Approximate values: calculated results with some random noise added.

We report the approximate r2SCAN segregation energy (from the interior of GaAs) for B in place of Al or Ga at the interface of Al0.25Ga0.75As on GaAs(001) (0.78×10¹⁴ per cm²) as about -0.05 eV.
In the approximate r2SCAN description of a NbSb electrode on Al2O3 (remark: a learned potential made the glass), the unrelaxed work of separation is 0.4 J/m².
Method: approximate HSE06; property: segregation energy (from the interior of Si); structure: substitutional N on Ge or Si sites at the Si0.75Ge0.25/Si(110) interface (sheet concentration of 1.19×10¹⁴ atoms/cm²) (remark: another sort of site lies lower; the alloy is an ordered stand-in); value: -0.19 eV.
Based on approximate r2SCAN, the lowest energy found relative to the nearest pair (charge 0, 3.85 Å apart) for Mg on Al's site next to Ti on Al's site in α-Al2O3 (R-3c) is estimated at 0.1 eV.
